| Crystal | Functional | Remark | Separation work [J/m2] |
|---|---|---|---|
| interface between Os(0001) and SrVO3(110) | ML-r2SCAN+rVV10 | this method failed a lab check | 1.55 |
| TiN(001) on Sn-ended Ti2SnC(0001) (211 MAX structure) | ML-r2SCAN+rVV10 | this method failed a lab check | 1.44 |
| AgMg(110) on Pd2Si(10−11) (Fe2P structure) | ML-r2SCAN+rVV10 | this method failed a lab check | 2.25 |
| interface between Cu(111) and SrMoO3(110) | ML-r2SCAN+rVV10 | this method failed a lab check | 1.50 |
| Pb(111) on SrHfO3(001) (orthorhombic perovskite structure) | ML-r2SCAN+rVV10 | this method failed a lab check | 0.59 |
| interface between Ni(111) and NiSi2(110) | ML-r2SCAN+rVV10 | this method failed a lab check | 4.04 |
| Rh(001) on TiSi(210) (FeB structure) | ML-r2SCAN+rVV10 | this method failed a lab check | 5.07 |
| Pt3Sn(111) on B-ended HfB2(0001) (aluminium diboride structure) | ML-r2SCAN+rVV10 | this method failed a lab check | 3.55 |
| Cu(111) on Sc2O3(110) (bixbyite structure) | ML-r2SCAN+rVV10 | this method failed a lab check | 1.05 |
| interface between AgMg(110) and ZrO2-ended BaZrO3(001) | ML-r2SCAN+rVV10 | this method failed a lab check | 1.03 |
| Co(0001) on TiSi(001) (FeB structure) | ML-r2SCAN+rVV10 | this method failed a lab check | 3.67 |
| interface between Mo(110) and PtSi(210) | ML-r2SCAN+rVV10 | this method failed a lab check | 3.75 |
| interface between Al3Sc(111) and KCl(110) | ML-r2SCAN+rVV10 | this method failed a lab check | 0.38 |
| interface between Al(111) and SrHfO3(001) | ML-r2SCAN+rVV10 | this method failed a lab check | 1.28 |
| interface between Ni(001) and ZnAl2O4(001) | ML-r2SCAN+rVV10 | this method failed a lab check | 1.38 |
| interface between Mo(110) and TiAl-ended Ti3AlN(001) | ML-r2SCAN+rVV10 | this method failed a lab check | 3.97 |